Output of a DFT surrogate for materials that may not exist (not calculations).

## Ta2CuAu (space group P4mm)
ML-r²SCAN results
colour parameter L*: 78.9

## Y4Zn5In5Au15 (space group Cmce)
ML-r²SCAN results
colour parameter L*: 85.4

## Hf2RhAs (space group P21/m)
ML-r²SCAN results
colour parameter L*: 72.6

## Sr2AuGe (space group Cmcm)
ML-r²SCAN results
colour parameter L*: 73.2

## TiAgAu4 (space group P4/mmm)
ML-r²SCAN results
colour parameter L*: 78.7

## CoMo7 (space group P4/mmm)
ML-r²SCAN results
colour parameter L*: 82.7

## Al4Ga3Cu2Tc2Pt (space group R3m)
ML-r²SCAN results
colour parameter L*: 74.3

## BaSc3Se4 (space group Cmmm)
ML-r2SCAN+rVV10 results
colour parameter L*: 42.6